| formula | symmetry | system | method | γ_surf [J/m^2] |
|---|---|---|---|---|
| Cu7O6 | P2/m | (111) surface | ML-r2SCAN+rVV10 | 1.06 |